README: all listed values are machine-learned estimates of what the stated method would give and should not be cited as calculations or measurements. Some random noise has been added.

Within the ML-estimated r2SCAN approximation, the bulk-to-interface segregation energy for the Ga_Si substitutional defect at the Nb3Ga2 (relaxed from COD 1523839)/Si(110) interface (remark: an idealized interface) takes the value -0.69 eV.
For an interface between alpha-FeSi2 and SiGe(001) containing Te on a host lattice site (remark: an idealized interface), we find the ML-estimated r2SCAN bulk-to-interface segregation energy to be -1.3 eV.
Our ML-estimated r2SCAN estimate of the work of adhesion (energy per area to part the interface into relaxed surfaces, leaving the impurity where the energy is lower) for the interface between Sn(100) and LiNbO3(11-20) (lithium niobate structure) containing an amount of N equivalent to 0.33 ML (remark: not checked against measurements) is 0.8 J/m².
Q: What is the ML-estimated r2SCAN segregation energy (energy change on moving the dopant from inside the semiconductor to its most stable interface site) for C on a host lattice site at the buried interface of Nb-covered Si(110) (remark: an idealized interface)? A: -1.7 eV.
Within the ML-estimated HSE06 approximation, the total binding energy (energy released on assembling the neutral cluster from isolated neutral defects) for a vacant site bordered by two Sb and one P in substitutional positions in Si (Fd-3m) takes the value 5.1 eV.
We report the ML-estimated r2SCAN segregation energy (dopant energy at the best interface site minus that inside the semiconductor) for Zr at an interstitial site located at the Si(110)/PtGe2 boundary (remark: an idealized interface) as -2.7 eV.
